Predictions of a model fitted to DFT for materials that may not exist (not simulated directly)

Compound, Symmetry, Theory, Electrical resistivity at 300 K [μΩ·cm]
Sc12P7Se3S2, "R-3, rhombohedral", ML-PBEsol, 17.1
ordered Zr0.75Ti0.25Ge2, "Cmcm, orthorhombic", ML-PBEsol+SOC, 26.8
CoCrP, "Pnma, orthorhombic", ML-PBEsol, 92
ThRh2P2C, "P-1, triclinic", ML-r²SCAN, 65